AlGaSb2(001) covered by Hf2Ga3 was studied in ML-r²SCAN with HSE06 band edges (remark: this method failed a lab check), where its n-type SBH equals 0.51 eV. Within ML-r²SCAN with HSE06 band edges, InGaP2(110) covered by PdCu3 (remark: this method failed a lab check) is found to have an n-type SBH of 0.88 eV.